These calculated values have been blurred a little, so none is exact

We ran approximate HSE06 on a complex of Hf-site Nb and F at an interstitial site in m-hafnium dioxide (remark: Nb_Hf–F_i can rearrange into a lower defect; F_i can rearrange into a lower defect) and found that its E_bind for EF at the CBM (positive means attraction) is -0.03 eV.